Calculated results with some random noise added

A complex of a Mg_Hf substitution and a missing O atom in monoclinic HfO2 was studied in approximate HSE06, where its stabilization energy of the pair in Mg_Hf(-2) + v_O(0) → Mg_Hf–v_O(-2) equals -0.02 eV.